Estimates, from a fitted model

# ML-estimated Young's modulus [GPa]; ML-estimated thermal conductivity [W/(cm K)]
F (fluorine): 8.9 0.0233
Ti2AlC0.2N0.8: 285 0.258
Ba0.42Ni4Sb5.6Sn6.4: 114 0.217
Si0.94P0.06 (space group Fd-3m): 144 0.302
Mn2H7AsPbO9: 59 0.0120
LaGa1.1Si0.9: 134 0.0303
ZnSe(H2N)2: 31.9 0.0213
Ir3O2: 230 0.346
Pt2TlC: 113 0.126
CsV2FeO7: 66 0.0205
Mg2.94Sb0.06Rh1.5Ge0.49Te0.01: 113 0.162
Sr6Pr23: 31.6 0.080
Mn0.98Ni0.02: 182 0.057
Eu2Er2Lu2Si6O21 (space group C2/m): 175 0.0422
Co0.7Pd0.3: 199 0.87
CaNiC: 109 0.107
Y0.6Yb1.4Si2O7: 184 0.0403
Se5Si3: 24.1 0.0418
Au0.33Fe0.67: 139 0.357
PdFeHg: 103 0.257
Ti2Zr3C2Sn3: 192 0.221
Zr2.1Ni2Sn0.9: 181 0.135
Ba2CuAs2O8: 66 0.0260
CsLuTe2: 44.2 0.0129